These calculated values have been blurred a little, so none is exact

At the approximate HSE06 level, Ti at the Al position neighboring Zn at the Al position in corundum (alumina) shows a transition level above valence band (+1/0) of 0.58 eV. At the approximate HSE06 level, As on Si's site next to interstitial C in diamond cubic Si (Fd-3m) shows a transition level above valence band (0/-1) of 1.07 eV. According to approximate HSE06, an oxygen–zirconium divacancy in monoclinic HZO (Pc, monoclinic) (an ordered alloy) has a transition level above valence band (-2/-3) of 5.03 eV. At the approximate HSE06 level, Cl at the S position neighboring Nb at the Mo position in 2H-molybdenum disulfide (P6$_3$/mmc, hexagonal) shows a transition level above valence band (0/-1) of 1.67 eV. At the approximate HSE06 level, P at the Si position neighboring interstitial H in β-silicon nitride (remark: some electrons of P_Si–H_i(-4) may be the host's own; P_Si–H_i(-4) may not be converged) shows a transition level above valence band (-2/-4) of 5.19 eV. According to approximate HSE06, Ge at the Si position neighboring Sc at the Si position in 4H-silicon carbide (P6$_3$mc, hexagonal) (remark: at or just beyond a band edge in HSE06) has a transition level above valence band (+1/0) of -0.47 eV.